ML-r²SCAN+rVV10 predicts that Cs₂SnZn₂Te₄ (space group C2/m) has a cohesive energy with SOC of 2.67 eV/atom.